{"formula": "MgMn3O7", "sg": "R-3", "xc": "ML-r2SCAN+U and HSE06", "refractive index": 2.27}
{"formula": "Mg2CoNiF8", "sg": "No. 14", "case": "T/K = 300", "xc": "ML-r2SCAN+U", "frequency below which heat is carried (50%) [cm-1]": 83.5}
{"formula": "Pd3Cu2Zn4", "sg": "No. 12", "xc": "ML-r²SCAN", "states at the Fermi level [per eV per atom]": 0.280}
{"formula": "CoPd2", "sg": "No. 139", "xc": "ML-r²SCAN", "estimated band gap with spin-orbit coupling [eV]": 0.01}
{"formula": "Sc3Cu2Ga4", "sg": "No. 12", "xc": "ML-r²SCAN", "lowest plasma frequency [eV]": 3.21}
{"formula": "Ti3PtP", "sg": "Cmcm", "xc": "ML-r²SCAN", "Young's modulus [GPa]": 192}
{"formula": "Mg2Pd9Bi", "sg": "No. 123", "xc": "ML-r²SCAN", "interband ε2 (0.5 eV)": 82}
{"formula": "Ca2SiS4", "sg": "No. 4", "case": "T/K = 300", "xc": "ML-r²SCAN", "median lifetime (heat carriers) [ps]": 2.86}